Predictions of a model fitted to DFT for materials that may not exist (not calculations).

[ML-r2SCAN meta-GGA] tetragonal RuS₃Sr (I4/mcm), neutral Sr vacancy, μ_Sr at the Sr-rich limit: formation enthalpy = 5.3 eV
[ML-r2SCAN meta-GGA] triclinic CsCu₂RbSe₆Zr₂ (P1): average lattice thermal conductivity κL at 300 K without isotope scattering (Boltzmann transport equation, r2SCAN) = 0.8 W/m-K
[ML-r2SCAN on a learned potential's paths] cubic MnTa₁₂ (Im3̄), migration of the Ta interstitial, path: the easiest: diffusion barrier = 0.4 eV
[ML-r2SCAN meta-GGA] tetragonal Sb₁₈Si₅ (P4₁2₁2): heat of formation = 0.1 eV atom⁻¹
[ML-r2SCAN+rVV10] tetragonal Al₂KPSe₂(1 0 1) slab (P4̄m2): ionization potential (IP) = 5.0 eV
[ML-HSE06 + SOC] Cd₀.₃₁₂₅Mg₀.₆₈₇₅S₀.₉₃₇₅Se₀.₀₆₂₅/ZnSe heterojunction (substrate: GaP₀.₆₂₅Sb₀.₃₇₅(110)) (remark: this method failed a lab check): valence band discontinuity ΔEv (positive if higher in Cd₀.₃₁₂₅Mg₀.₆₈₇₅S₀.₉₃₇₅Se₀.₀₆₂₅) = -1.1 eV
[ML-r2SCAN+rVV10 with HSE06 band edges] delafossite PtCoO₂(112̄0)/cubic PbTiO₃(110) interface (remark: this method failed a lab check): Schottky barrier Φn = 0.7 eV
[ML-r2SCAN+rVV10] tetragonal AgCsMoS₄(0 0 1) slab (P4/n), from the bulk band edges: ionization potential (IP) = 5.0 eV
[ML-r2SCAN+rVV10 with HSE06 band edges] Y(101̄0)/1L PtTe₂ (remark: this method failed a lab check): Schottky barrier Φn = 1.2 eV
[ML-r2SCAN meta-GGA] Eu/AlGaN₂(101̄0) Schottky junction: interface energy per unit area = -0.1 J m⁻²
[ML-r2SCAN+rVV10] cubic LaB₆(111) covered by cubic ScPt₃(100) (remark: this method failed a lab check): work per unit area to separate the interface into two free surfaces = 3.4 J m⁻²
[ML-r2SCAN with hybrid band edges] amorphous Sc₀.₉Si₀.₁O₁.₅₅/InAs interface (remark: a learned potential made the glass; this method failed a lab check): conduction band discontinuity ΔEc (positive if higher in Sc₀.₉Si₀.₁O₁.₅₅) = 3.5 eV